Surrogate-model predictions for possibly hypothetical materials (not first-principles results)

Calculations on amorphous Hf57Mg35Sr8 oxynitride with 81% N with ML-r2SCAN with HSE06's shift (remark: a learned potential made the glass; this method failed a lab check) yield an estimated Tauc optical gap of 3.0 eV.
With ML-r2SCAN with HSE06's shift, we obtain for amorphous Na41Nb23As22Ti14 oxide (remark: a learned potential made the glass; this method failed a lab check) an estimated Tauc optical gap of 4.4 eV.
Calculations on glassy Si-In-O-N (cation ratio Si:In = 55:45, N/(N+O) = 0.5) with ML-r2SCAN with HSE06's shift (remark: a learned potential made the glass; this method failed a lab check) yield an estimated Tauc optical gap of 3.0 eV.
Calculations on glassy BSiOx (B:Si = 87:13) with ML-r2SCAN with HSE06's shift (remark: a learned potential made the glass; this method failed a lab check) yield an estimated Tauc optical gap of 8.0 eV.
With ML-r2SCAN with HSE06's shift, we obtain for amorphous La28Hf26Al23Fe23 oxide (remark: a learned potential made the glass; this method failed a lab check) an estimated Tauc optical gap of 4.5 eV.
Calculations on glassy Ge–Te–Se (29 at.% Ge, 48 at.% Te and 23 at.% Se) with ML-r2SCAN with HSE06's shift (remark: a learned potential made the glass; this method failed a lab check) yield an estimated Tauc optical gap of 0.8 eV.
With ML-r2SCAN with HSE06's shift, we obtain for glassy In0.69Ge0.22W0.09Ox (remark: a learned potential made the glass; this method failed a lab check) an estimated Tauc optical gap of 3.0 eV.
Calculations on glassy Si0.29La0.27Hf0.26Ta0.18Ox with ML-r2SCAN with HSE06's shift (remark: a learned potential made the glass; this method failed a lab check) yield an estimated Tauc optical gap of 5.4 eV.
With ML-r2SCAN with HSE06's shift, we obtain for glassy Ti0.67La0.26Hf0.07Ox (remark: a learned potential made the glass; this method failed a lab check) an estimated Tauc optical gap of 4.3 eV.
With ML-r2SCAN with HSE06's shift, we obtain for glassy Si-Ga-B-O-N (cation ratio Si:Ga:B = 56:32:12, N/(N+O) = 0.34) (remark: a learned potential made the glass; this method failed a lab check) an estimated Tauc optical gap of 4.5 eV.
Calculations on glassy La–As–Se (42 at.% La, 12 at.% As and 46 at.% Se) with ML-r2SCAN with HSE06's shift (remark: a learned potential made the glass; this method failed a lab check) yield an estimated Tauc optical gap of 2.2 eV.
With ML-r2SCAN with HSE06's shift, we obtain for amorphous Ti51H49 oxide (remark: a learned potential made the glass; this method failed a lab check) an estimated Tauc optical gap of 4.0 eV.